# Surrogate-model predictions for known or invented materials

SiO2(001) (I-42d) with a Pd3S(001) (Cmcm) overlayer, lattice match 3 / ML-r2SCAN+rVV10 (remark: this method failed a lab check) / work of interfacial separation: 1.41 J/m2
H22C25N3ClO3 (P-1, No. 2) / ML-r²SCAN / r2SCAN electronic dielectric constant: 3.01
melt-quenched amorphous 65.3Ta2O5·21.5SiO2·13.2HfO2 / ML-r2SCAN with HSE06's shift (remark: a learned potential made the glass; this method failed a lab check) / estimated optical band gap Eg from the Tauc plot: 4.78 eV
amorphous Si0.8Al0.2O1.63N0.18/Ga2AsP gate stack / ML-r2SCAN with hybrid band edges (remark: a learned potential made the glass; this method failed a lab check) / CBO (Si0.8Al0.2O1.63N0.18 relative to Ga2AsP): 3.29 eV
K3Na4Lu7SnO16 (R3m, No. 160) / ML-HSE06 / electronic part of the relative permittivity (εel): 3.15
body-centered cubic niobium, aluminum dissolved at low concentration / ML-r²SCAN / solution enthalpy referenced to the pure solute element: -0.75 eV
Sc5GaTe4 (I4/m, No. 87) / ML-r²SCAN / ωp: 3.07 eV
Zr2Nb2C3 (C2/m, No. 12), Va_Nb^{0}, Nb-rich chemical potentials / ML-r²SCAN / formation energy E_f: 5.12 eV